## Gd4Ge3O12 in I-43d, No. 220
ML-r2SCAN results
mean lattice thermal conductivity with one isotope of each element at 300 K by the Boltzmann equation in r2SCAN: 2.73 W/(m K)

## SiHg4Se8S14 in P1
ML-r2SCAN+rVV10 results
mean lattice thermal conductivity with one isotope of each element at 300 K by the Boltzmann equation in r2SCAN: 0.46 W/(m K)

## Cs2F6W in P-3m1, No. 164, temperature: 300
ML-r2SCAN results
mean lattice thermal conductivity with one isotope of each element at 300 K by the Boltzmann equation in r2SCAN: 0.80 W/(m K)

## PdRuSb2Ti2 in I-42d, No. 122, temperature: 300
ML-r2SCAN results
mean lattice thermal conductivity with one isotope of each element at 300 K by the Boltzmann equation in r2SCAN: 11.3 W/(m K)

## As2In2Se5Te5 in Pnnm, No. 58
ML-r2SCAN+rVV10 results
mean lattice thermal conductivity with one isotope of each element at 300 K by the Boltzmann equation in r2SCAN: 0.83 W/(m K)

## SrMg2As2 in P-3m1, at 300 K
ML-r2SCAN results
isotopically pure lattice thermal conductivity: 8.0 W/(m K)

## F6GaK2Li in Fm-3m, No. 225, at a temperature of 300 K
ML-r2SCAN results
isotopically pure lattice thermal conductivity: 2.23 W/(m K)

## Al2Ba2N4Sr in Pnn2, No. 34, at a temperature of 300 K
ML-r2SCAN results
isotopically pure lattice thermal conductivity: 3.6 W/(m K)

## Ca5SnTe6 in C2/m, No. 12, at a temperature of 300 K
ML-r2SCAN+rVV10 results
isotopically pure lattice thermal conductivity: 4.1 W/(m K)

## AgHfInS4 in P-1, No. 2, at a temperature of 300 K
ML-r2SCAN results
isotopically pure lattice thermal conductivity: 1.06 W/(m K)

## Mg4La2RuTaO12 in C2/m, at 300 K
ML-r2SCAN results
isotopically pure lattice thermal conductivity: 3.8 W/(m K)

## Sr2ZnP2 in Cmc21, at 300 K
ML-r2SCAN+rVV10 results
isotopically pure lattice thermal conductivity: 2.25 W/(m K)